Surrogate-model predictions

estimated r2SCAN+rVV10 run on α-Co2Si(100)/tetragonal Nb3Si2(100) stack finished: work of interfacial separation = 6.07 J/m²
estimated r2SCAN+rVV10 run on hexagonal Pt2B(0001)/cubic Co2MnSi(211) stack finished: work of interfacial separation = 3.77 J/m²
estimated r2SCAN+rVV10 run on R-3m NaRhO2(10-14) on Pa-3 MgSe2(110) finished: work of interfacial separation = 1.12 J/m²
estimated r2SCAN+rVV10 run on delafossite PtCoO2(0001)/antiperovskite Ti3AlC(111) stack finished: work of interfacial separation = 7.23 J/m²
estimated r2SCAN+rVV10 run on Al(001) on a wolframite-structured InTaO4(−111) substrate (remark: this method failed a lab check: a work of adhesion's change between two substrates) finished: work of separation (WoS) = 1.53 J/m²
estimated r2SCAN+rVV10 run on Pm-3m SrHg(111) on Im-3m V(110) finished: work of interfacial separation = 2.14 J/m²
estimated r2SCAN+rVV10 run on F-43m SiC(110) on P4/nmm SrHCl(001) finished: work of interfacial separation = 0.36 J/m²
estimated r2SCAN+rVV10 run on tetragonal Nb3B2(100)/face-centered cubic Au(111) stack finished: work of interfacial separation = 3.3 J/m²
estimated r2SCAN+rVV10 run on cubic BaNbO3(110)/tetragonal TiAlN2(001) [rock salt (100)] stack finished: work of interfacial separation = 1.7 J/m²
estimated r2SCAN+rVV10 run on 1T-PtTe2(0001)/grossite CaAl4O7(100) stack (remark: this method failed a lab check: work of separation) finished: work of interfacial separation = 0.38 J/m²
estimated r2SCAN+rVV10 run on hexagonal AuSn(10-10)/α-Ga(100) stack finished: work of interfacial separation = 1.13 J/m²
estimated r2SCAN+rVV10 run on hexagonal Sc5Si3(10-10)/hexagonal MoP(10-10) stack finished: work of interfacial separation = 3.36 J/m²
estimated r2SCAN+rVV10 run on Fm-3m TbAs(100) on P63/mmc Mg(0001) finished: work of interfacial separation = 1.11 J/m²
estimated r2SCAN+rVV10 run on orthorhombic Ba3P4(010)/cubic BP(100) stack finished: work of interfacial separation = 1.2 J/m²
estimated r2SCAN+rVV10 run on rutile-type RuO2(101)/D8m V5Si3(110) stack finished: work of interfacial separation = 4.75 J/m²
estimated r2SCAN+rVV10 run on P63/mmc Ho(10-10) on P4/nmm BaZrN2(001) (remark: this method failed a lab check: work of separation) finished: work of interfacial separation = 1.34 J/m²